Surrogate-model predictions

* alpha-Al2O3, Co at an interstitial site in the first coordination shell of Ga on the Al sublattice: ML-predicted HSE06 (remark: shallow levels aren't counted) location of ε(+1/0) above the valence band edge 6.28 eV
* monoclinic HfO2, As at a site normally held by Hf and interstitial Mn on neighbouring sites: estimated HSE06 (remark: shallow levels aren't counted) position of the +3/+2 level above the VBM 2.24 eV
* m-ZrO2, Fe atom at an interstitial site beside Cl on the O site: ML-HSE06 (remark: shallow levels aren't counted) transition level above valence band (+2/+1) 3.4 eV
* 3C-SiC, tellurium in place of one carbon atom beside fluorine in place of one silicon atom: estimated HSE06 (remark: shallow levels aren't counted) transition level above valence band (+1/0) 2.08 eV
* HfZrO4 (Pc), La_Zr-V_Hf complex, an ordered alloy: surrogate HSE06 (remark: shallow levels aren't counted) position of the -1/-2 level above the VBM 1.89 eV